ZrNF [R-3m] was studied in ML-r2SCAN+rVV10, where its effective mass of holes in the a–b plane equals 1.09 mₑ. O9 Sc2 Ti3 [P6_3/m, hexagonal] was studied in ML-r2SCAN meta-GGA, where its effective mass of holes in the a–b plane equals 6.0 mₑ. Within ML-r2SCAN meta-GGA, Cs2MgP2O6 [R-3m] is found to have an effective mass of holes in the a–b plane of 2.29 mₑ. Within ML-r2SCAN meta-GGA, Ag1 B4 Ga1 S8 [P-42m, tetragonal] is found to have an effective mass of holes in the a–b plane of 1.07 mₑ.